ML estimates for materials that may not exist (not calculations):

Compound, Functional, Remark, Electron barrier from the first layer into the second layer [eV]
"Zn₀.₇₅Mg₀.₂₅S/Al₀.₅₆₂₅Ga₀.₄₃₇₅As₀.₄₃₇₅Sb₀.₅₆₂₅ heterojunction, strained to InP (110)", ML-HSE06+SOC, this method failed a lab check, 0.57
"ZnTe/Ge heterojunction, strained to GaAs₀.₈₇₅Sb₀.₁₂₅ (001)", ML-HSE06+SOC, this method failed a lab check, -0.72